Machine-learning estimates, not calculations

ML-predicted r²SCAN+rVV10 predicts that a cubic YMg(100)/cubic LaSn₃(100) junction has a work of separation W_sep of 2.37 J/m².
ML-predicted r²SCAN+rVV10 predicts that P21/c MoO2(100) on Cmc21 Si2N2O(100) (remark: this method failed a lab check: work of separation) has a work of separation W_sep of 3.31 J/m².
ML-predicted r²SCAN+rVV10 predicts that an orthorhombic AlInN₂(100) [wurtzite (11-20)]/tetragonal ZnGa₂Se₄(100) junction has a work of separation W_sep of 0.47 J/m².
ML-predicted r²SCAN+rVV10 predicts that P63/mmc Cd(0001) on Fm-3m ScS(100) has a work of separation W_sep of 0.76 J/m².